Estimates, from a fitted model

Table. ML-estimated lattice contribution to the thermal conductivity [W/(m K)].
SrMgSb = 2.6
Sr0.94Ni3.6Pd0.4Sb12.08 = 1.6
Ca0.27Pr0.63Fe4Sb12 = 1.2
RuGe0.1Sb2Te0.9 = 1.3
CaIn2Sb2 = 2.0
P-1 Cs3Pr3Zr4O16 = 2.2
InGa5Al = 2.1
EuCuSn = 3.0
AgFeAs = 2.0
La0.29Y0.71Pd2 = 2.2
Ba2Zn2As3 = 1.4
Tl3GeSbO7 = 1.1
Sr5In2Ga6 = 1.7
NaBeP = 10
Fm-3m PbTe0.4Se0.6 = 1.4
CoSn3 = 2.1
Fe0.43Cu0.43IrSb = 3.2
ZnBIr3 = 5.4
P-3m1 SnSb3ScS7 = 1.0
Ce25Pd49P33 = 2.5
LiY2ClO6 = 2.1
Pb0.98Pd0.02S = 1.9
TaCoGe = 14
Zr6Ni7Si16 = 10
Sr3AsPb = 0.9
tetragonal Al0.6Ga0.4CuTe2 (I-42d) = 5.8
PbNb3.8Ta0.2S8 = 3.3
ZrZnCu2SnSe6 = 1.4
MnNi0.3Cu0.7Sb = 3.2
Sr3Cr3CuTeO9 = 3.1
TiCu2P2Pd2 = 2.0
BaAg2Te2 = 0.50